Estimates for ideal, clean interfaces

* tetragonal MoO2 (101)/cubic CaO (100) stack: surrogate r2SCAN+rVV10 (remark: this method failed a lab check: work of separation) work of separation 1.14 J/m²
* Li (110) on top of fluorite-structured ThO2 (110): surrogate r2SCAN+rVV10 (remark: this method failed a lab check: a work of adhesion's change between two substrates) work of separation 1.09 J/m²
* Cmce CoGe2(110) on R-3m RbDyO2(0001): surrogate r2SCAN+rVV10 (remark: this method failed a lab check: work of separation) work of separation 0.45 J/m²
* cubic Sc3InN (110)/orthorhombic CaAg (111) stack: surrogate r2SCAN+rVV10 work of separation 1.43 J/m²
* orthorhombic YAlO3 (100)/ferroelectric orthorhombic HfO2 (110) stack: surrogate r2SCAN+rVV10 work of separation 2.85 J/m²
* fcc Au (111)/pyrite-type CuS2 (110) stack: surrogate r2SCAN+rVV10 work of separation 0.88 J/m²
* hexagonal Mg (0001)/cubic ZnAl2O4 (111) stack: surrogate r2SCAN+rVV10 (remark: this method failed a lab check: work of separation) work of separation 2.28 J/m²
* fluorite-type PtIn2 (110)/FeB-type ZrGe (110) stack: surrogate r2SCAN+rVV10 work of separation 1.91 J/m²
* Pnma Ni3B(010) on P63/mmc Co(0001): surrogate r2SCAN+rVV10 work of separation 4.8 J/m²
* orthorhombic KNbO3 (100)/orthorhombic PdSe2 (001) stack: surrogate r2SCAN+rVV10 work of separation 0.35 J/m²
* Pm-3m LaCd(110) on Amm2 BaTiO3(100): surrogate r2SCAN+rVV10 (remark: this method failed a lab check: work of separation) work of separation 1.73 J/m²
* B2 YAg (100)/orthorhombic YSi (010) stack: surrogate r2SCAN+rVV10 work of separation 1.81 J/m²